Output of a DFT surrogate for possibly hypothetical materials (not simulated directly):

Compound; Symmetry; Case; Theory; Result
CaMnSn2; P-1; -; ML-r²SCAN; ρ·λ 43.3 ×10⁻¹⁶ Ω m²
CoIrSr; Imma, #74; -; ML-r²SCAN; universal anisotropic index 0.34
B2O2S; R32; at 300 K; ML-r²SCAN; phonon frequency at which cumulative κ_lat reaches 50% of the total 149 cm⁻¹
PtSbTi4; I422, #97; -; ML-r²SCAN; bulk modulus under hydrostatic loading 139 GPa